ML estimates for materials that may not exist (not calculations)

Crystal  Space group  Method  Remark  Result
tetragonal AgMg4Zr5  P4/mmm  ML-r2SCAN meta-GGA  -  absorption of a small sphere in water (400 to 700 nm) 15.7 μm²/μm³
orthorhombic SbSc3C3  P2221  ML-r2SCAN+rVV10  -  volume 15.1 Å³/atom
rhombohedral MoMn5Sc4N10  R-3m  ML-r2SCAN meta-GGA  -  largest atomic moment 3.54 μB
BaMgSH  P3m1  ML-r2SCAN+rVV10  -  formation energy with spin-orbit coupling -1.24 eV/atom
orthorhombic Bi3Sn6Fe4Ba7As4  Pnma  ML-r2SCAN meta-GGA  -  Poisson ratio 0.257
tetragonal RhZrC  P4/nmm  ML-r2SCAN meta-GGA  -  zero point energy 53.4 meV/atom
a-Te-As-Ga (32 at.% As and 5 at.% Ga, balance Te)  -  ML-r2SCAN+rVV10  a learned potential made the glass  mean coordination 2.5
triclinic Sn2AlNaRbSb  P-1  ML-r2SCAN + SOC  -  valence spin splitting 0.00 meV
Zr3Co7Si4Sb14Rh14  P-6  ML-r2SCAN meta-GGA  -  bulk over shear modulus 2.29
trigonal In2VMg2  P-31m  ML-r2SCAN meta-GGA  -  plasmonic quality −ε1/ε2 at 633 nm 0.16
orthorhombic Au4La3  Immm  ML-r2SCAN meta-GGA  -  reflectance (550 nm) 54.7 %
tetragonal IrTi7Sr16O31F  P4mm  ML-r2SCAN meta-GGA  -  elastic constant (C12) 81 GPa